## P2MoSe4O2 (P3m1, No. 156)
ML-r2SCAN+rVV10 results
electron band mass: 0.7 m_e

## Hf2O(PO4)2 (Cmce)
ML-r2SCAN results
electron band mass: 2.2 m_e